Values estimated by a neural network for materials that may not exist (not first-principles results).

With ML-r2SCAN, we obtain for orthorhombic V-Mo-Ir-Pt compound VMoIrPt [Pmmm, no. 47] an ε″ (interband, 1.25 eV) of 38.

With ML-r2SCAN, we obtain for Sr3Rh2Ga4 [C2/m] an ε″ (interband, 1.25 eV) of 22.

With ML-r2SCAN, we obtain for orthorhombic Nb-Mn compound Nb3Mn [Immm, no. 71] an ε″ (interband, 1.25 eV) of 46.

With ML-r2SCAN, we obtain for monoclinic La-Mn-Al compound La5Mn5Al2 [C2/m, no. 12] an ε″ (interband, 1.25 eV) of 35.

Calculations on Pm3CaAl5 [P-62m] with ML-r2SCAN yield an ε″ (interband, 1.25 eV) of 27.

With ML-r2SCAN, we obtain for trigonal Ru3Nb3Ge2Si [P31m, no. 157] an ε″ (interband, 1.25 eV) of 30.

Calculations on orthorhombic Cu-Ag-Al compound Cu3Ag2Al8 [Cmmm, no. 65] with ML-r2SCAN yield an ε″ (interband, 1.25 eV) of 14.

Calculations on tetragonal barium platinum antimonide BaPt2Sb2 [P4/nmm, no. 129] with ML-r2SCAN yield an ε″ (interband, 1.25 eV) of 19.

Calculations on hexagonal Sc-Ag-Zn compound Sc4AgZn3 [P63/mmc, no. 194] with ML-r2SCAN yield an ε″ (interband, 1.25 eV) of 15.

Calculations on hexagonal lithium holmium germanide LiHoGe [P-62m, no. 189] with ML-r2SCAN yield an ε″ (interband, 1.25 eV) of 13.

With ML-r2SCAN, we obtain for ZrNiGe [P-62m] an ε″ (interband, 1.25 eV) of 28.

With ML-r2SCAN+rVV10, we obtain for hexagonal yttrium tin vanadium telluride Y6Sn2VTe3 [P-62m, no. 189] an ε″ (interband, 1.25 eV) of 14.

Calculations on tetragonal La-Rh-Zn-In compound La2RhZnIn [P42/mnm, no. 136] with ML-r2SCAN yield an ε″ (interband, 1.25 eV) of 29.

With ML-r2SCAN, we obtain for orthorhombic Ba-Mg-Ga compound Ba5Mg4Ga4 [Pmmm, no. 47] an ε″ (interband, 1.25 eV) of 21.

With ML-r2SCAN, we obtain for tetragonal Ga-Nd compound GaNd4 [I4/mmm, no. 139] an ε″ (interband, 1.25 eV) of 33.

Calculations on Ba8PmMg2Pd2Au5 [P1] with ML-r2SCAN yield an ε″ (interband, 1.25 eV) of 24.